A fitted model's guesses for possibly hypothetical materials (not calculations)

We ran an ML model of the study of a defect (r2SCAN, against HSE06's band edges) on the Si interstitial in rhombohedral HgGa$_4$Sb$_4$Te (R3m, rhombohedral) (remark: further charges may be stable) and found that its ΔE$_f$ of the defect at midgap under optimal growth conditions for its formation is 2.56 eV. We ran ML-r2SCAN with HSE06 band edges on interstitial Sc in LaSc3Te3S3 (P-31m) (in the growth that favours it most) (remark: further charges may be stable) and found that its formation energy for E$_F$ in the middle of the band gap is -0.58 eV. We ran ML-r2SCAN with HSE06 band edges on V on La's site in La2SO6 (Pmn21) (in the growth that favours it most) (remark: further charges may be stable) and found that its formation energy for E$_F$ in the middle of the band gap is 1.89 eV. When In on Cu's site in SrCuO2I (Cmcm) (in the growth that favours it most) is calculated with ML-r2SCAN with HSE06 band edges (remark: further charges may be stable), the formation energy for E$_F$ in the middle of the band gap is 1.37 eV. We ran an ML model of the study of a defect (r2SCAN, against HSE06's band edges) on interstitial O in Ta2Ge2O7 (C2/m) (remark: further charges may be stable) and found that its ΔE$_f$ of the defect at midgap under optimal growth conditions for its formation is 0.82 eV. When a native Ti interstitial in orthorhombic BaTiS$_3$ (barium titanium trisulfide) (Pnma, orthorhombic) (in the growth that favours it most) is calculated with ML-r2SCAN with HSE06 band edges (remark: further charges may be stable), the formation energy for E$_F$ in the middle of the band gap is -0.80 eV. When S replacing Te in rhombohedral TlLuTe$_2$ (R$\bar{3}$m, rhombohedral) (in the growth that favours it most) is calculated with ML-r2SCAN+rVV10 with HSE06 band edges (remark: further charges may be stable), the formation energy for E$_F$ in the middle of the band gap is 0.23 eV. We ran ML-r2SCAN with HSE06 band edges on Al replacing Zn in triclinic AgZn$_3$GaS$_5$ (P1, triclinic) (in the growth that favours it most) (remark: further charges may be stable) and found that its formation energy for E$_F$ in the middle of the band gap is 0.15 eV. We ran ML-r2SCAN with HSE06 band edges on interstitial Zr in Bi2FeAlO6 (R3) (in the growth that favours it most) (remark: further charges may be stable) and found that its formation energy for E$_F$ in the middle of the band gap is 3.70 eV. We ran an ML model of the study of a defect (r2SCAN, against HSE06's band edges, with one trapped carrier's self-interaction removed) on Li replacing Sr in cubic perovskite strontium metasilicate (remark: further charges may be stable) and found that its ΔE$_f$ of the defect at midgap under optimal growth conditions for its formation is 0.39 eV. When C replacing N in gamma-tantalum oxide nitride (in the growth that favours it most) is calculated with ML-r2SCAN with HSE06 band edges (remark: further charges may be stable), the formation energy for E$_F$ in the middle of the band gap is 2.62 eV. When N on Se's site in Zn2SeS (P3m1) (in the growth that favours it most) is calculated with ML-r2SCAN with HSE06 band edges (remark: further charges may be stable), the formation energy for E$_F$ in the middle of the band gap is 1.45 eV. We ran an ML model of the study of a defect (r2SCAN+rVV10, against HSE06's band edges) on Sr replacing Ag in tetragonal AgCdBeAlS$_4$ (I$\bar{4}$, tetragonal) (remark: further charges may be stable) and found that its ΔE$_f$ of the defect at midgap under optimal growth conditions for its formation is 1.88 eV. We ran ML-r2SCAN+rVV10 with HSE06 band edges on S on the Zn site in orthorhombic ordered Hg$_{0.75}$Zn$_{0.25}$S (Pmn2$_1$, orthorhombic) (in the growth that favours it most) (remark: further charges may be stable) and found that its formation energy for E$_F$ in the middle of the band gap is 1.49 eV. We ran ML-r2SCAN with HSE06 band edges on a vacant O site in monoclinic Ca$_4$AlNbO$_8$ (P2$_1$/c, monoclinic) (in the growth that favours it most) (remark: further charges may be stable) and found that its formation energy for E$_F$ in the middle of the band gap is -0.54 eV. We ran ML-r2SCAN with HSE06 band edges on Sc replacing Mg in orthorhombic MgTi$_2$O$_5$ (magnesium dititanate) (Cmcm, orthorhombic) (in the growth that favours it most) (remark: further charges may be stable) and found that its formation energy for E$_F$ in the middle of the band gap is -1.35 eV.